Machine-learning estimates, not calculations

Compound & System & Theory & Remark & Result \\
\hline
SiC & diffusing Cu interstitials in charge state +2, 3C & estimated r2SCAN & - & kinetic barrier to long-range diffusion 1.92 eV \\
baddeleyite-type HfO2 & Ba_Hf substitutional defect directly beside Cd substituting for Hf & ML-HSE06 & shallow levels aren't counted & (-1/-2) level measured from the valence band maximum 1.16 eV \\